# Output of a DFT surrogate for real and hypothetical materials (not simulated directly)

ML-r²SCAN with HSE06 band edges run on ScPt/Ge(001) Schottky contact (remark: this method failed a lab check) finished: n-type SBH = 0.30 eV
ML-r²SCAN with hybrid band edges run on SiO1.45N0.36/Ga2AsP interface (remark: a learned potential made the glass; this method failed a lab check) finished: conduction band offset (CBO, barrier for electrons) = 3.20 eV
ML-r²SCAN with HSE06 band edges run on monoclinic Mg2TaN3 [C2/m], Al_Mg, under the most favorable growth conditions for the defect (remark: further charges may be stable) finished: E_form (E_F at midgap) = 0.00 eV
ML-r²SCAN run on SmAl2C2 [P63/mmc] finished: plasma frequency ω_p = 4.21 eV
ML-HSE06 on a learned potential's paths run on orthorhombic CaSi2O5 [Cmce], Ca vacancy diffusion, ion charge: 2, path: the easiest finished: barrier height for migration = 2.74 eV
ML-r²SCAN+rVV10 run on spinel Er2MgSe4 finished: electron effective mass m* = 0.38 m_0
ML-r²SCAN+rVV10 run on SrGeSe2 [Pmn21] finished: electron effective mass m* = 0.35 m_0
ML-r²SCAN+rVV10 run on double-layer NaGa(OH)4 (remark: this method failed a lab check) finished: work of separation = 0.480 J m⁻²
an ML model of a learned potential run on glassy Ge0.59Mg0.35Al0.06O1.158N0.308 finished: density = 3.60 g/cc
ML-r²SCAN with HSE06's shift run on amorphous Ge18Ga18Te64 (remark: a learned potential made the glass; this method failed a lab check) finished: predicted optical gap E_opt from Tauc extrapolation = 0.65 eV
ML-r²SCAN run on La [Im-3m], dilute Sn solute finished: solution enthalpy referenced to the pure solute element = -1.80 eV
ML-r²SCAN+rVV10 run on orthorhombic Gd4Se7SBr8 [Pmma] finished: hole effective mass = 2.46 m_0
ML-r²SCAN+rVV10 with HSE06 band edges run on P4/nmm LaOBr(001) covered by P6_3/m Si3N4(10-10) finished: VBO (Si3N4 − LaOBr) = 1.09 eV
ML-r²SCAN run on YIn/Si(001) Schottky contact, with In segregation finished: specific interface energy γ_i = 0.08 J m⁻²
ML-HSE06 run on Sr4N2HI [R-3m] finished: predicted E_gap = 2.93 eV
ML-HSE06 + SOC run on interface of AlAs1−xPx (x = 0.9375) with Hg0.3125Zn0.3125Mg0.375Se, pseudomorphic on InP(110) (remark: this method failed a lab check) finished: VBO (AlAs0.0625P0.9375 − Hg0.3125Zn0.3125Mg0.375Se) = 0.34 eV
ML-RPBE run on orthorhombic Fe2Si [Pnma], (210) face finished: RPBE-calculated adsorption energy E_ads for HCOO = -1.24 eV
ML-HSE06 run on Hf3Zr3Cu2Sb2Pd2S12 [I4/mmm] finished: predicted E_gap = 0.04 eV
ML-r²SCAN run on Al2O3/HfLa interface, with 2 interfacial O atoms per nm² (remark: a learned potential made the glass) finished: unrelaxed W_sep = 3.12 J m⁻²
ML-r²SCAN with HSE06 band edges run on K2TeO3 [P-3], F on O's site, in the growth that favours it most (remark: further charges may be stable) finished: E_form (E_F at midgap) = 1.10 eV
ML-r²SCAN+rVV10 run on tetragonal NaThIr3Si3 [P4/nmm], (001) face finished: E_surf = 0.38 J m⁻²
ML-r²SCAN with HSE06's shift run on glassy 32.4Ta2O5–62.1SiO2–5.5Nb2O5 (mol%) (remark: a learned potential made the glass; this method failed a lab check) finished: predicted optical gap E_opt from Tauc extrapolation = 4.81 eV
ML-r²SCAN+U and HSE06 run on monoclinic ZnCu2Hg6F18 [P2_1/c] finished: electronic dielectric constant = 2.86
ML-r²SCAN run on amorphous SiO2/HfO2 with an oxide layer of 50% Nb and 50% V (remark: a learned potential made the glass; this method failed a lab check; the HfO2 is largely crystalline) finished: Vth change = -0.267 V